Read every value below as a machine-learned estimate of what the stated method would give, not as a calculation or measurement. Some random noise has been added.

In the ML-estimated DFT (r2SCAN) description of the Mo_i defect at the interface that Ge (111) forms with Pt (remark: an idealized interface), the dopant segregation energy (positive if the dopant prefers the semiconductor interior to every interface site) is about -2.4 eV.
For Al (111) deposited over 3.2e14 Mn atoms per square centimetre on V-terminated VB2 (0001) (remark: this method has passed no lab check, and failed one on pairs that react), the relaxed work of adhesion expected from ML-estimated r2SCAN+rVV10 is 4.00 J m-2.
Here the complex binding energy for neutral pair from neutral constituents (> 0 is attractive) for a lanthanum vacancy neighboring molybdenum incorporated on the lanthanum sublattice in hexagonal lanthanum oxide is given by ML-estimated hybrid DFT (HSE06) as 1.9 eV.
For Cr at an interstitial site in the interfacial region of amorphous ScTaO4/Si (001) (remark: an idealized interface; a learned potential made the glass), the interface segregation energy expected from ML-estimated DFT (r2SCAN) is about -0.2 eV.
If you need the solute segregation energy (energy with the dopant at its preferred interface site less that with it in the semiconductor) for the Zr_i defect at the buried interface of VGe2 (CrSi2 type)-covered SiGe (001) (remark: an idealized interface), ML-estimated DFT (r2SCAN) gives about -3.38 eV.
Question: For a layer of Cu (111) on a substrate of MoO2 (-101) with P at 12.3 atoms per nm² sandwiched between them (remark: not checked against measurements), what is the interfacial work of separation in ML-estimated DFT (r2SCAN)? Answer: 0.1 J m-2.
Evaluating the relaxed separation work for an interface holding 9.9 atoms/nm² of C between Mg (0001) and ZrC (001) (remark: not checked against measurements) with ML-estimated DFT (r2SCAN) gives 1.3 J m-2.
